| crystal | method | remark | electron barrier height [eV] |
|---|---|---|---|
| TiRh₃/c-BN(110) stack | ML-r2SCAN with HSE06 band edges | this method failed a lab check | 3.13 |
| CuSe2 on H-terminated diamond(111) | ML-r2SCAN with HSE06 band edges | this method failed a lab check | 4.84 |
| Ir₂Si/InP(100) stack | ML-r2SCAN with HSE06 band edges | this method failed a lab check | 0.40 |
| TiZn₂/InP(100) stack | ML-r2SCAN with HSE06 band edges | this method failed a lab check | 0.28 |
| Ni5Ga3 on AlN(10-10) | ML-r2SCAN with HSE06 band edges | this method failed a lab check | 2.87 |
| Zr₃Cu₄Si₂/GaN(0001̄) stack | ML-r2SCAN with HSE06 band edges | this method failed a lab check | 0.84 |
| NbB₂/Ga₂AsSb(001) stack | ML-r2SCAN with HSE06 band edges | this method failed a lab check | 0.08 |
| ScIr/GaN(0001) stack | ML-r2SCAN with HSE06 band edges | this method failed a lab check | 0.64 |
| NiAl/SiGe(100) stack | ML-r2SCAN with HSE06 band edges | this method failed a lab check | 0.64 |
| V₃Ir/β-Ga₂O₃(001) stack | ML-r2SCAN with HSE06 band edges | this method failed a lab check | 0.04 |
| ScAg4 on Ge(110) | ML-r2SCAN with HSE06 band edges | this method failed a lab check | 0.43 |
| NbS/GaN(0001̄) stack | ML-r2SCAN with HSE06 band edges | this method failed a lab check | 1.00 |
| Lu₅Si₃/Si(111) stack, with Hf segregation | ML-r2SCAN with HSE06 band edges | this method failed a lab check | 0.22 |
| V3Si on 6H-SiC(0001) | ML-r2SCAN with HSE06 band edges | this method failed a lab check | 0.69 |
| YB₂/Si(100) stack, with Pt segregation | ML-r2SCAN with HSE06 band edges | this method failed a lab check | 0.45 |
| Ca₂N/ZnTe(001) stack | ML-r2SCAN with HSE06 band edges | this method failed a lab check | 0.62 |